Estimates only: a machine-learned model predicted what each named method would give, and no value below is a calculation or measurement. Some random noise has been added.

In ML-predicted HSE06, the attachment energy (one extra neutral interstitial joining a neutral cluster, positive if bound) associated with interstitial Hf added to the dopant-decorated vacancy B2V in Si is 4.71 eV.
For the nearest-neighbour pair of the Ru_i defect and La substituting for Si in SiGe, ordered as zinc blende (the real alloy is random) (remark: all defects neutral), ML-predicted HSE06 gives the pair binding energy as 1.9 eV.
With exchange and correlation described by ML-predicted HSE06, the cluster binding energy (isolated neutral vacancy and dopants minus the neutral cluster) for the vacancy-centred P3SnV cluster in germanium is 4.9 eV.
The ML-predicted HSE06 prediction for the stepwise interstitial binding energy of the O interstitial trapped by a cluster of three N substituted next to a vacancy in germanium (remark: all defects neutral) is 0.9 eV.
The ML-predicted HSE06 pairing energy (isolated neutral defects minus neutral pair, positive if bound) for the 1NN complex of substitutional B with one Al atom in an interstitial position in Ge is 1.6 eV.
We consider Au on a host lattice site with one Co atom in an interstitial position as its nearest neighbour in Si, for which the ML-predicted HSE06 pair binding energy (neutral charge states, negative if unbound) is 1.64 eV.
Turning to the nearest-neighbour pair of a single In atom replacing Ge and Re substituting for Si in SiGe (F-43m), the ML-predicted HSE06 defect binding energy (pair and separate parts all uncharged, positive means bound) amounts to 0.1 eV.
Density functional theory with ML-predicted HSE06 puts the pairing energy (isolated neutral defects minus neutral pair, positive if bound) for a single Cr atom replacing Ge directly beside Sb on the Ge sublattice in SiGe, ordered as zinc blende (the real alloy is random) at 0.95 eV.
